{"formula": "VSe2", "sg": "C2/m", "case": "(10-1) surface", "xc": "ML-DFT (r2SCAN)", "work function [eV]": 5.5}
{"formula": "cerium gallium nitride (CeGa2N2)", "sg": "P4/mbm, #127", "case": "neutral Ga vacancy defect, Ga-rich", "xc": "ML-DFT (r2SCAN)", "defect formation enthalpy ΔHf [eV]": 0.5}
{"formula": "glassy Te0.46Ag0.22Si0.16Ge0.16", "xc": "ML-r2SCAN+rVV10", "remark": "a learned potential made the glass", "energy of formation [eV per atom]": 0.1}
{"formula": "Rb5Cs5I4O3", "sg": "P21, #4", "xc": "ML-r2SCAN+rVV10", "CBM effective mass [mₑ]": 0.4}